Estimated by a model fitted to DFT

Formula & Space group & Case & Theory & Remark & Result \\
\hline
zinc-blende GaAs & F-43m & Na on Ga's site next to Na on Ga's site & estimated HSE06 hybrid DFT & - & complex binding energy (Na_{Ga}^{-1} + Na_{Ga}^{-1} → (Na_{Ga}–Na_{Ga})^{-2}, energy released on pairing) 0.25 eV \\
4H-silicon carbide & - & Se on the C site next to a C-on-Si antisite & estimated HSE06 hybrid DFT & - & complex binding energy (C_{Si}^{0} + Se_{C}^{+2} → (C_{Si}–Se_{C})^{+2}, energy released on pairing) 1.04 eV \\
anatase (titanium dioxide) & - & interstitial K atom next to B on the Ti site & ML-HSE06 hybrid DFT & shallow levels aren't counted & trap depth E_c − E_t (+1/0) 2.79 eV \\
alumina & No. 12 & interstitial As diffusion, θ-phase, q=+3 & estimated HSE06 hybrid DFT & - & migration barrier 1.1 eV \\